barium calcium iron silicide (BaCaFe2Si2) (Immm) was studied in ML-r²SCAN+rVV10, where its least unscreened plasma energy over polarisations equals 0.97 eV.
Within ML-r2SCAN, Sc7O3N2 (I4/mmm) is found to have a least unscreened plasma energy over polarisations of 2.30 eV.
Ta6Ti2Nb2InCo6 (P-62m) was studied in ML-r2SCAN, where its least unscreened plasma energy over polarisations equals 1.81 eV.
Within ML-r2SCAN, intermetallic IrCoAlGa (Pmmm) is found to have a least unscreened plasma energy over polarisations of 3.83 eV.
Sr8SiGe3SbAs3 (Pmmm) was studied in ML-r²SCAN+rVV10, where its least unscreened plasma energy over polarisations equals 0.64 eV.
Within ML-r2SCAN, strontium magnesium platinum phosphide (Sr2MgPt4P3) (P-4m2) is found to have a least unscreened plasma energy over polarisations of 3.54 eV.
Within ML-r2SCAN, WCo2B4 (Immm) is found to have a least unscreened plasma energy over polarisations of 3.48 eV.
Ga18FeSb4As2Rh2 (Cm) was studied in ML-r²SCAN+rVV10, where its least unscreened plasma energy over polarisations equals 1.60 eV.